Estimated by a model fitted to DFT

## rutile GeO2, single N interstitial in the first coordination shell of Ba at a site normally held by Ge
surrogate HSE06 results
remark: shallow levels aren't counted
energy of the -2/-3 transition above the valence band top: 3.63 eV

## Si2N2O [Cmc21], O occupying one Si site with the Te_N substitutional defect as its nearest neighbour
ML-predicted HSE06 results
remark: shallow levels aren't counted
ε(-1/-2) referenced to the valence band edge: 5.06 eV

## InGaZnO4 [P2/m], nearest-neighbor pair of substitutional P on the Ga sublattice and As at a Ga site, an ordered alloy
surrogate HSE06 results
remark: shallow levels aren't counted
thermodynamic charge transition level (+4/+2) from the valence band: 1.97 eV

## Ge-I, complex of Te at a Ge site and a Ge vacancy
estimated HSE06 results
remark: shallow levels aren't counted
ε(+1/0) − E_V: 0.02 eV

## wurtzite AlN, Mg_Al-Mn_Al pair
surrogate HSE06 results
remark: shallow levels aren't counted
ε(-1/-2) above the valence band maximum: 3.02 eV

## hafnon, HfSiO4, Sc on Hf's site next to interstitial Be
surrogate HSE06 results
remark: shallow levels aren't counted
+1/-1 ionization level above the VBM: 5.48 eV

## B4 ZnO, nearest-neighbour pair of Y at a site normally held by Zn and a vacancy left by a missing Zn atom
ML-predicted HSE06 results
remark: shallow levels aren't counted
position of the 0/-1 level above the VBM: 0.74 eV

## CuAu-I ordered InGaAs2 [P-4m2], C replacing an As atom paired with K substituting for Ga, an ordered alloy
ML-HSE06 results
remark: shallow levels aren't counted
-1/-2 ionization level above the VBM: 0.62 eV

## hexagonal GaN, Br substituting for N next to Sn at a Ga site
surrogate HSE06 results
remark: shallow levels aren't counted
transition level above valence band (+3/+1): 2.16 eV

## zinc-blende GaP, O_P-Mn_i complex
surrogate HSE06 results
remark: shallow levels aren't counted
thermodynamic charge transition level (+1/0) from the valence band: 0.99 eV

## β-Ga2O3, Li_Ga-Na_i complex
ML-predicted HSE06 results
remark: shallow levels aren't counted
energy of the 0/-1 transition above the valence band top: 1.08 eV

## Hf0.5Zr0.5O2 in hafnia's polar orthorhombic form, with Hf and Zr in alternate (001) planes, 1NN complex of substitutional Sr on the Hf site with Ca at a site normally held by Zr
ML-HSE06 results
remark: shallow levels aren't counted
ε(-2/-4) above the valence band maximum: 1.74 eV

## α-Al2O3, N on O's site next to Ta on Al's site
ML-estimated HSE06 results
remark: shallow levels aren't counted
ε(+2/+1) − E_V: 1.15 eV

## 3C-SiC, extra, interstitial oxygen atom beside sodium replacing a carbon atom
estimated HSE06 results
remark: shallow levels aren't counted
transition level above valence band (+2/+1): 0.59 eV

## bixbyite In2O3, one Zr atom in place of a host In atom directly beside one K atom in place of a host In atom
surrogate HSE06 results
remark: shallow levels aren't counted
+1/0 level relative to the VBM: 0.59 eV

## BN [F-43m], complex of one K atom in an interstitial position and an empty B lattice site at nearest-neighbour separation
surrogate HSE06 results
remark: shallow levels aren't counted
transition level for 0/-1 relative to the VBM: 2.1 eV